Estimated by a model fitted to DFT

{"formula": "MgO", "sg": "Fm-3m", "case": "Hf in place of one Mg atom next to substitutional Ti on the Mg sublattice", "xc": "estimated HSE06", "neutral complex dissociation energy [eV]": 0.52}
{"formula": "α-Al2O3", "sg": "R-3c", "case": "Y on the Al sublattice paired with substitutional Ni on the Al site at nearest-neighbour distance", "xc": "surrogate HSE06", "remark": "shallow levels aren't counted", "transition level above valence band (+1/0) [eV]": 1.17}